Task: estimate the ML-r2SCAN result for LiTiW3Si8N16 (space group R3m).
Answer: universal anisotropy index 6.2

Q: What does ML-r2SCAN give for NaCa₂Ge₃ (space group R3̄m, #166)?
A: The universal anisotropy index is 0.38.

Task: estimate the ML-r2SCAN result for Ti₂AgGe₂ (space group Immm, #71).
Answer: universal anisotropy index 0.68

Task: estimate the ML-r2SCAN result for ZrNb4Sn4Pd3 (space group P21/c).
Answer: universal anisotropy index 0.47

Task: estimate the ML-r2SCAN result for praseodymium niobate (PrNbO₄) (space group P2₁/c, #14).
Answer: universal anisotropy index 1.63

Task: estimate the ML-r2SCAN+U result for SrFeO₂Cl (space group C2/m, #12).
Answer: universal anisotropy index 1.74

Q: What does ML-r2SCAN give for Ta₆Si₂B (space group P6̄2m, #189)?
A: The universal anisotropy index is 0.208.

Q: What does ML-r2SCAN give for CrTi₂ (space group P3̄m1, #164)?
A: The universal anisotropy index is 0.44.

Q: What does ML-r2SCAN give for NiPtSn₄ (space group I4/mmm, #139)?
A: The universal anisotropy index is 0.125.

Task: estimate the ML-r2SCAN result for VZrAu4 (space group P63/m).
Answer: universal anisotropy index 0.60

Task: estimate the ML-r2SCAN result for ordered CdTe₀.₅S₀.₅ (space group P4̄m2, #115).
Answer: universal anisotropy index 1.19

Task: estimate the ML-r2SCAN result for CoOs₃Al₄ (space group P4/mmm, #123).
Answer: universal anisotropy index 0.125

Task: estimate the ML-r2SCAN result for Ni₆Rh₅Zr (space group Immm, #71).
Answer: universal anisotropy index 0.73

Task: estimate the ML-r2SCAN result for Pd14AuZn (space group Amm2).
Answer: universal anisotropy index 0.86

Task: estimate the ML-r2SCAN result for Pa₃N (space group Pnma, #62).
Answer: universal anisotropy index 0.33

Task: estimate the ML-r2SCAN result for Mg₅SrO₆ (space group I4₁, #80).
Answer: universal anisotropy index 0.188

Q: What does ML-r2SCAN give for Ti₂Ni₂Pd (space group Cmmm, #65)?
A: The universal anisotropy index is 0.73.

Task: estimate the ML-r2SCAN result for Fe5Si18Ni4Sb4Ru (space group I4/mmm).
Answer: universal anisotropy index 0.248

Q: What does ML-r2SCAN+U give for CrSnMoO₆ (space group P4₂nm, #102)?
A: The universal anisotropy index is 1.21.

Q: What does ML-r2SCAN give for Cu₉Zn₂Ga (space group P4/mmm, #123)?
A: The universal anisotropy index is 3.5.

Task: estimate the ML-r2SCAN+rVV10 result for PdScSe₂ (space group R3̄m, #166).
Answer: universal anisotropy index 4.3

Task: estimate the ML-r2SCAN result for Ti4C2SeGe (space group P-6m2).
Answer: universal anisotropy index 0.044

Task: estimate the ML-r2SCAN result for Ga₂Pd₉Cu (space group P4/mmm, #123).
Answer: universal anisotropy index 2.67

Task: estimate the ML-r2SCAN result for Mn₂Ir₂PdPt (space group C2/c, #15).
Answer: universal anisotropy index 0.53